compound & space group & system & method & E$_{surf}$ [J m-2] \\
\hline
MoNi$_{2}$ZnP$_{3}$ (12-2) surface & P2$_{1}$/m & - & ML-r2SCAN+rVV10 & 1.38 \\
HfAl5 & P2/m & (11-2) surface & ML-DFT-r2SCAN & 1.17 \\